Formula  Space group  Theory  DOS at the Fermi level [per eV per atom]
La₃Mg₄Ir₄  Immm, #71  ML-r²SCAN  0.384
GaPt₄Au₃  P4/mmm, #123  ML-r²SCAN  0.448
SrNbGe3  P63/mmc  ML-r²SCAN  0.263
ZnSi₁₄Ga  Cmmm, #65  ML-r²SCAN  0.135
Co₅Ba₆  R3, #146  ML-r²SCAN  0.612
La₅Sn₃O  P6₃/mcm, #193  ML-r²SCAN  0.439
La4SnGeC  Cmcm  ML-r²SCAN  0.114
Mg₂Ag₂Ge₃  C2/m, #12  ML-r²SCAN  0.317
Mg2PdSn  I4/mmm  ML-r²SCAN  0.304
LaCo₂  Fd-3m, #227  ML-r²SCAN  0.617
Y₈Cr₂GeSe₇I₃  P-3m1, #164  ML-r²SCAN  0.251
NaY₂SnO  P4/mmm, #123  ML-r²SCAN+rVV10  0.453
Co56Si3Ge21  I41/amd  ML-r²SCAN  0.573
Ta3As7  C2/m  ML-r²SCAN  0.187
Y₈GeP₃O₄  R-3m, #166  ML-r²SCAN  0.269
Ca2Sc2NSb2  I4/mmm  ML-r²SCAN  0.503
ScMg₂O₄  Pnma, #62  ML-r²SCAN+U  0.305
La₂Sc₁₁Zn₉PdRh₄  P3m1, #156  ML-r²SCAN  0.711
Mg₃Ti₃Al₄Sn₂Au₂₂  P3m1, #156  ML-r²SCAN  0.350
Y₃ZrAl₈  P3m1, #156  ML-r²SCAN  0.470
AgFe₂S₄  P2/m, #10  ML-r²SCAN  0.349
Y2Ni2Zn3  C2/m  ML-r²SCAN  0.537
Ta₂Ti₂Bi₂Sb  P4/mmm, #123  ML-r²SCAN  0.645
Cu₂MoO₃  C2/m, #12  ML-r²SCAN  0.152